Sr3Zr2O7 (I4/mmm, #139) by ML-DFT (r2SCAN) -> phonon free energy at 200 K 35.4 meV per atom
Li8CaSn7Au8Cl32 (Imma) by ML-r²SCAN+U shifted to the HSE06 gap -> long-wavelength birefringence 0.067
Hf5Ga2C3 (Cm, #8) by ML-DFT (r2SCAN) -> elastic stiffness constant C12 78 GPa
BaSn2F6 (C2/c) by ML-r²SCAN + SOC -> valence-band spin-splitting strength αv 0.0000 eV Å
MgZrCoIr (F-43m, #216) by ML-DFT (r2SCAN) -> elastic stiffness constant C11 206 GPa
Tl6V3Co2CuO12 (P-1) by ML-r²SCAN + SOC -> spin splitting of the valence band 0.00 meV
In0.1875Ga0.8125As0.625Sb0.375/In0.1875Al0.25Ga0.5625As0.875Sb0.125 heterostructure, strained to InP (001) by ML-HSE06 + SOC -> predicted energy gap of In0.1875Ga0.8125As0.625Sb0.375 0.55 eV
Na2ZrP2 (Cmc2_1, #36) by ML-r²SCAN + SOC -> spin splitting of the valence band 0.05 meV
Li2SnCrO6 (Pnn2, #34) by ML-DFT (r2SCAN) -> maximum k_t² 6.28 %
TlPbS2Br (P21/m) by ML-hybrid DFT (HSE06) -> predicted lowest direct energy gap with spin–orbit effects 1.46 eV
Na3InS3 (P2_1/c, #14) by ML-DFT (r2SCAN) -> Debye temperature ΘD based on the mean phonon frequency ⟨ω⟩ 321 K
Na2ZnSnTe4 (Fdd2, #43) by ML-DFT (r2SCAN) -> cohesive energy 2.62 eV per atom